Read every value below as a machine-learned estimate of what the stated method would give, not as a calculation or measurement. Some random noise has been added.

As for B occupying one Si site at the NiGe/SiGe(001) interface (remark: an idealized interface), the dopant segregation energy with ML-r2SCAN comes out at about 0.5 eV.
The value we adopt for the ML-r2SCAN segregation energy (dopant energy at the best interface site minus that inside the semiconductor) of the H_i defect at an interface site in the NiSi2/Ge(110) stack (remark: an idealized interface) is -1.33 eV.
As for the V3Si/SiGe(001) interface with C substituting for Si (remark: an idealized interface), the segregation energy per atom (most stable interface position minus a position inside the semiconductor) with ML-r2SCAN comes out at -2.04 eV.
What does ML-r2SCAN give for the best-site segregation energy of interstitial Au where Rh2Ge meets Ge(111) (remark: an idealized interface)? -2.4 eV.
Applied to the Co interstitial located at the Si(001)/Y5Ge3 boundary (remark: an idealized interface), ML-r2SCAN gives the bulk-to-interface transfer energy (dopant energy at the best interface site minus that in the semiconductor) as -1.4 eV.
The ML-HSE06 number for the total neutral-cluster binding energy of a monovacancy with two N and two Ge substituted in its first shell in silicon is 5.9 eV.
The table lists the ML-HSE06 capture energy (drop in energy on adding one neutral interstitial to the neutral cluster) for interstitial Ti attached to a vacancy with one N on neighbouring lattice sites in Ge as 4.5 eV.
The ML-HSE06 number for the neutral-interstitial binding energy of the complex formed when interstitial S joins a vacant site bordered by one Be in substitutional positions in silicon is 6.0 eV.
If you need the neutral-pair binding energy (positive when the pair is more stable than its separate neutral parts) for the 1NN complex of Co on the In sublattice with Ba occupying one In site in zinc-blende InP, ML-HSE06 gives about 1.10 eV.
The dopant segregation energy (best interface site relative to the semiconductor interior, negative if the interface is preferred) that ML-r2SCAN assigns to the PdCu3/Si(111) heterointerface hosting substitutional P on the Si site (remark: an idealized interface) is -1.02 eV.
Evaluating the capture energy (drop in energy on adding one neutral interstitial to the neutral cluster) for a vacant site bordered by one Bi in substitutional positions in Si with the Zr interstitial attached with ML-HSE06 gives 2.8 eV.
Modelling Nb(110) on V2C(111) (ζ-Fe2N structure) with 7.8e14 atoms/cm² of S between them (remark: not checked against measurements) with ML-r2SCAN, one finds that the relaxed interfacial work of separation is about 1.9 J/m2.
Within the ML-HSE06 approximation, the complex binding energy (sum of the two neutral formation energies minus that of the neutral pair) for a single Cd atom replacing Si directly beside an extra O atom between lattice sites in Si takes the value about 0.6 eV.
Density functional theory with ML-HSE06 puts the pair binding strength (energy by which the neutral pair lies below its separate neutral constituents) for N occupying one O site and N at a site normally held by O in adjacent positions in the hafnon, HfSiO4 lattice at about -0.5 eV.
For the Ru interstitial at the interface of EuSi2 (ThSi2 type) on Ge(110) (remark: an idealized interface), the dopant segregation energy (best interface site relative to the semiconductor interior, negative if the interface is preferred) at the ML-r2SCAN level of theory is -3.52 eV.
When SiGe (F-43m) with substitutional Cd on the Si site sitting right next to the Zn-on-Si substitution is treated with ML-HSE06, the association energy (energy released on pairing, with all species neutral) is 0.9 eV.
Result for an interface between Au2Ga and Si(001) containing C on the Si sublattice (remark: an idealized interface), ML-r2SCAN level, segregation energy (dopant energy at the best interface site minus that inside the semiconductor): -0.4 eV.
